According to ML-DFT (r2SCAN), BaSnNbN3 in #129 has a strongest IR peak position of 574 1/cm.
At the ML-r²SCAN+U and HSE06 level, K2Sc3O8 in #100 shows a strongest IR peak position of 461 1/cm.
According to ML-r²SCAN+rVV10 and r²SCAN, KSr4BiSb2O in I4/mcm has a strongest IR peak position of 300 1/cm.
According to ML-r²SCAN+rVV10 and r²SCAN, ordered In0.875Ga0.125Sb in #216 has a strongest IR peak position of 174 1/cm.